Surrogate-model predictions

Task: estimate the ML-predicted HSE06 result for the O_As-F_As associate in ZB GaAs.
Answer: E_b for (F_As–O_As)⁻ formed from F_As⁰ + O_As⁻ (positive if bound) 0.91 eV